{"compound": "Hf15Cu4W2O37", "space_group": "No. 15", "method": "ML-r²SCAN", "electronic permittivity by r2SCAN": 5.2}
{"compound": "Cs7Ac3CePaSe4S8", "space_group": "R-3m", "method": "ML-r2SCAN+rVV10", "hole mass [m_e]": 44}
{"compound": "La2ZrO5", "space_group": "P21/c", "method": "ML-r²SCAN", "energy of formation [eV per atom]": -3.7}
{"compound": "HfVC(01-13) surface", "space_group": "No. 156", "method": "ML-r²SCAN", "surface energy [J/m²]": 2.2}
{"compound": "MgMn2Ga", "space_group": "No. 139", "method": "ML-r²SCAN", "plasma frequency [eV]": 3.9}
{"compound": "amorphous SiO2/HfO2 stack with an oxide layer whose cations are 50% phosphorus and 50% gallium", "method": "ML-r²SCAN", "remark": "a learned potential made the glass; this method failed a lab check; the HfO2 is largely crystalline", "threshold shift [V]": -0.17}
{"compound": "Pr5UN6", "space_group": "No. 12", "method": "ML-r²SCAN", "shear modulus [GPa]": 90}
{"compound": "Mg2Pt2Ga", "space_group": "No. 15", "method": "ML-r²SCAN", "bulk modulus [GPa]": 111}